Estimates, from a fitted model

For each compound: ML-estimated electrical resistivity [μΩ cm]; ML-estimated formation energy [eV atom⁻¹]; ML-estimated thermal conductivity [W/(m K)]; ML-estimated mean atomic volume [Å³]
P1 Sc1 Si1: 51, -1.0, 23, 17.24
In1 Ir2 Lu2 (P4/mbm, #127): 48.0, -0.79, 17, 20.2
Ga1 N1 Pr3: 55, -0.9, 16, 24.3
CaAgIn₄.₉₂Sn₀.₀₈: 19.3, -0.29, 39, 24.6
Hf5Pb2.7Mg0.3: 199, -0.33, 4.1, 22.4
C4 Hf1 Nb1 Ti1 Zr1: 49.6, -1.0, 23, 11.81
LaGe2: 60, -0.71, 14, 23.4
SmO2Al3 (Cmmm): 73, -1.9, 12, 15.33
F1 Ni2 Y1: 52, -1.5, 17, 14.31
Bi2 Yb1 Zn2: 101, -0.41, 1.9, 27.3
Pt2 Sn1 Y1: 43.5, -1.0, 19, 19.79
Al1 Ba1 Cu1: 71, -0.22, 10, 26.1
Li2 Sr1 W2 Zn2 (I4₁/amd, #141): 104, 0.00, 9, 19.46
Co2 Hg1 Te4 (C2/m, #12): 172, -0.19, 1.2, 23.4
Mn3 O2 Sc9: 150, -1.0, 2.7, 18.05
Mn2 O1 Zr4: 160, -0.9, 3.5, 17.01